Estimated by a model fitted to DFT

crystal, space group, system, theory, remark, result
wurtzite GaN, -, nearest-neighbour pair of substitutional Li on the Ga site and Zr at a site normally held by Ga, estimated HSE06, shallow levels aren't counted, charge transition level (+1/0) below the conduction band minimum 3.07 eV
4H-SiC, -, Cu atom at an interstitial site next to interstitial Cu, ML-estimated HSE06, -, "energy lowering upon pairing, Cu_i(-1) + Cu_i(+1) → Cu_i–Cu_i(0) 1.27 eV"
2H-AlN, -, P_N substitutional defect with the Al vacancy as its nearest neighbour, ML-predicted HSE06, shallow levels aren't counted, thermodynamic charge transition level (+3/+2) from the valence band 1.5 eV
diamond, -, Cr_i-H_i pair, ML-predicted HSE06, -, "binding energy, neutral complex from neutral partners 3.53 eV"
monoclinic HfO2, -, nearest-neighbour pair of Mn occupying one Hf site and the Mg_Hf substitutional defect, ML-predicted HSE06, shallow levels aren't counted, transition level below conduction band (-4/-5) 0.14 eV
zinc-blende GaAs, F-43m, single Co interstitial next to Ga at an interstitial site, ML-HSE06, shallow levels aren't counted, E(+1/0) − E_VBM 1.21 eV
"In0.5Ga0.5As, with In and Ga in alternate (001) planes (the real alloy is mostly random)", -, Ti in interstitial configuration in the +1 charge state, ML-r2SCAN, -, kinetic barrier to long-range diffusion 0.96 eV
ZrSiO4, I41/amd, Al_Zr-C_O pair, surrogate HSE06, shallow levels aren't counted, -2/-3 level relative to the VBM 4.38 eV